NiSnOF4 [Pbcm]
functional: ML-r²SCAN
Debye temperature of the mean phonon frequency: 589 K

ZnO2 [I4/mmm]
functional: ML-r²SCAN
Debye temperature of the mean phonon frequency: 662 K

Ca6ZrSe8 [Fm-3m, cubic]
functional: ML-r²SCAN+rVV10
Debye temperature of the mean phonon frequency: 293 K

nickel carbodiimide [P6_3/mmc, hexagonal]
functional: ML-r²SCAN
Debye temperature of the mean phonon frequency: 1086 K